Compound	Space group	Functional	Sunlight absorbed by an opaque piece [%]
W3Rh	Cmcm	ML-r²SCAN	37